Estimated by a model fitted to DFT

Compound; Method; Work of separation [J/m²]
NbN(10-12) [P-6m2] with an Au(100) [Fm-3m] overlayer; surrogate r²SCAN+rVV10; 3.87
Fm-3m YSb(100) on Pm-3m CuAu3(100); surrogate r²SCAN+rVV10; 1.93